Approximate values from a learned model for real and hypothetical materials

- CuS2/SiGe(001) Schottky contact: ML-r2SCAN with HSE06 band edges (remark: this method failed a lab check) Schottky barrier to the conduction band 0.4 eV
- Pt2Si/6H-SiC(0001) Schottky contact: ML-r2SCAN with HSE06 band edges (remark: this method failed a lab check) Schottky barrier to the conduction band 1.5 eV
- TaRh3/AlGaAs2(110) Schottky contact: ML-r2SCAN with HSE06 band edges (remark: this method failed a lab check) Schottky barrier to the conduction band 0.8 eV
- Ti3AlC2/Si(110) Schottky contact, with B segregation: ML-r2SCAN with HSE06 band edges (remark: this method failed a lab check) Schottky barrier to the conduction band 0.5 eV
- NbPtSi/3C-SiC(001) Schottky contact: ML-r2SCAN with HSE06 band edges (remark: this method failed a lab check) Schottky barrier to the conduction band 0.6 eV
- LaPb3/Si(001) Schottky contact, with C segregation: ML-r2SCAN with HSE06 band edges (remark: this method failed a lab check) Schottky barrier to the conduction band 0.3 eV
- Sr5Ge3/SiGe(110) Schottky contact: ML-r2SCAN with HSE06 band edges (remark: this method failed a lab check) Schottky barrier to the conduction band 0.7 eV
- AuSb2/AlGaN2(0001) Schottky contact: ML-r2SCAN with HSE06 band edges (remark: this method failed a lab check) Schottky barrier to the conduction band 1.4 eV
- ZrMo2/InGaAs2(001) Schottky contact: ML-r2SCAN with HSE06 band edges (remark: this method failed a lab check) Schottky barrier to the conduction band -0.1 eV
- Sc5Si3/In2AsP(001) Schottky contact: ML-r2SCAN with HSE06 band edges (remark: this method failed a lab check) Schottky barrier to the conduction band -0.2 eV
- Nb3Ga2/6H-SiC(0001) Schottky contact: ML-r2SCAN with HSE06 band edges (remark: this method failed a lab check) Schottky barrier to the conduction band 0.9 eV
- Y3Si5 on InP(001): ML-r2SCAN with HSE06 band edges (remark: this method failed a lab check) Schottky barrier to the conduction band 0.1 eV
- Ti2AlC/Ge(110) Schottky contact: ML-r2SCAN with HSE06 band edges (remark: this method failed a lab check) Schottky barrier to the conduction band 0.4 eV
- BaSi6 on AlGaN2(0001): ML-r2SCAN with HSE06 band edges (remark: this method failed a lab check) Schottky barrier to the conduction band 0.5 eV
- YCu2 on CdSe(10-10): ML-r2SCAN with HSE06 band edges (remark: this method failed a lab check) Schottky barrier to the conduction band -0.3 eV
- TiB/ZnO(0001) Schottky contact: ML-r2SCAN with HSE06 band edges (remark: this method failed a lab check) Schottky barrier to the conduction band -0.6 eV
- La5Si3/AlGaAs2(110) Schottky contact: ML-r2SCAN with HSE06 band edges (remark: this method failed a lab check) Schottky barrier to the conduction band 0.8 eV
- NbAu2/Si(001) Schottky contact: ML-r2SCAN with HSE06 band edges (remark: this method failed a lab check) Schottky barrier to the conduction band 0.5 eV
- WGe2/6H-SiC(000-1) Schottky contact: ML-r2SCAN with HSE06 band edges (remark: this method failed a lab check) Schottky barrier to the conduction band 1.5 eV
- TaV2 on Ga2AsSb(110): ML-r2SCAN with HSE06 band edges (remark: this method failed a lab check) Schottky barrier to the conduction band 0.1 eV
- ZrZn2/Si(111) Schottky contact: ML-r2SCAN with HSE06 band edges (remark: this method failed a lab check) Schottky barrier to the conduction band 0.3 eV
- ErZn12/GaN(10-10) Schottky contact: ML-r2SCAN with HSE06 band edges (remark: this method failed a lab check; 4f levels left out) Schottky barrier to the conduction band 1.1 eV
- Mg2Er/In2AsP(001) Schottky contact: ML-r2SCAN with HSE06 band edges (remark: this method failed a lab check; 4f levels left out) Schottky barrier to the conduction band -0.3 eV
- VPt2/3C-SiC(110) Schottky contact: ML-r2SCAN with HSE06 band edges (remark: this method failed a lab check) Schottky barrier to the conduction band 0.7 eV
- ErBi/SiGe(001) Schottky contact: ML-r2SCAN with HSE06 band edges (remark: this method failed a lab check; 4f levels left out) Schottky barrier to the conduction band 0.4 eV
- RuB2 on AlGaSb2(110): ML-r2SCAN with HSE06 band edges (remark: this method failed a lab check) Schottky barrier to the conduction band 0.3 eV
- NbB2/Si(111) Schottky contact, with Ge segregation: ML-r2SCAN with HSE06 band edges (remark: this method failed a lab check) Schottky barrier to the conduction band 0.5 eV
- RuGa/O-terminated diamond(001) Schottky contact: ML-r2SCAN with HSE06 band edges (remark: this method failed a lab check) Schottky barrier to the conduction band 3.6 eV
- Ni3B on Si(110), with segregated Mg: ML-r2SCAN with HSE06 band edges (remark: this method failed a lab check) Schottky barrier to the conduction band 0.5 eV
- ZrPd3 on diamond(001): ML-r2SCAN with HSE06 band edges (remark: this method failed a lab check) Schottky barrier to the conduction band 4.3 eV
- C49-TiSi2/GaN(10-10) Schottky contact: ML-r2SCAN with HSE06 band edges (remark: this method failed a lab check) Schottky barrier to the conduction band 0.6 eV
- RhTe2/6H-SiC(0001) Schottky contact: ML-r2SCAN with HSE06 band edges (remark: this method failed a lab check) Schottky barrier to the conduction band 0.9 eV